Compound & Method & Remark & Result \\
\hline
Ag0.9375Sn0.0625/Si heterojunction grown on GaAs(001) & ML-HSE06 + spin-orbit coupling & this method failed a lab check & ΔEc (Si relative to Ag0.9375Sn0.0625) -0.31 eV \\
ZnS/AlP0.9375Sb0.0625 heterojunction grown on GaAs(001) & ML-HSE06 + spin-orbit coupling & this method failed a lab check & ΔEc (AlP0.9375Sb0.0625 relative to ZnS) -0.29 eV \\
In0.1875Ga0.8125As0.25Sb0.75/AlAs0.125Sb0.875 heterojunction grown on In0.75Al0.25As(001) & ML-HSE06 + spin-orbit coupling & this method failed a lab check & ΔEc (AlAs0.125Sb0.875 relative to In0.1875Ga0.8125As0.25Sb0.75) 0.52 eV \\
Cd0.0625Mg0.9375S/In0.875Ga0.125P on Si0.5Ge0.5(001) & ML-HSE06 + spin-orbit coupling & this method failed a lab check & ΔEc (In0.875Ga0.125P relative to Cd0.0625Mg0.9375S) -0.59 eV \\
AlP0.8125Sb0.1875/GaAs heterojunction grown on In0.375Ga0.625As(001) & ML-HSE06 + spin-orbit coupling & this method failed a lab check & ΔEc (GaAs relative to AlP0.8125Sb0.1875) 0.03 eV \\
InP/Si0.0625Ge0.9375 heterojunction grown on Si0.28125Ge0.71875(110) & ML-HSE06 + spin-orbit coupling & this method failed a lab check & ΔEc (Si0.0625Ge0.9375 relative to InP) 0.12 eV \\
In0.875Ga0.125As0.4375P0.5625/In0.0625Al0.9375As heterojunction grown on GaSb(001) & ML-HSE06 + spin-orbit coupling & this method failed a lab check & ΔEc (In0.0625Al0.9375As relative to In0.875Ga0.125As0.4375P0.5625) 0.60 eV \\
Al0.5625Ga0.4375As/GaAs0.75Sb0.25 heterojunction grown on AlAs0.375Sb0.625(001) & ML-HSE06 + spin-orbit coupling & this method failed a lab check & ΔEc (GaAs0.75Sb0.25 relative to Al0.5625Ga0.4375As) -0.44 eV \\
C0.96875Sn0.03125/Si0.875Sn0.125 on Si(001) & ML-HSE06 + spin-orbit coupling & this method failed a lab check & ΔEc (Si0.875Sn0.125 relative to C0.96875Sn0.03125) -0.67 eV \\
AlAs0.625P0.375/Zn0.6875Cd0.3125S0.125Se0.875 heterojunction grown on GaAs(001) & ML-HSE06 + spin-orbit coupling & this method failed a lab check & ΔEc (Zn0.6875Cd0.3125S0.125Se0.875 relative to AlAs0.625P0.375) -0.26 eV \\
Al0.0625Ga0.9375As0.5P0.375Sb0.125/Al0.375Ga0.625As0.75P0.25 heterojunction grown on InP(001) & ML-HSE06 + spin-orbit coupling & this method failed a lab check & ΔEc (Al0.375Ga0.625As0.75P0.25 relative to Al0.0625Ga0.9375As0.5P0.375Sb0.125) 0.20 eV \\
In0.375Ga0.625As/AlAs heterojunction grown on GaAs(110) & ML-HSE06 + spin-orbit coupling & this method failed a lab check & ΔEc (AlAs relative to In0.375Ga0.625As) 0.36 eV \\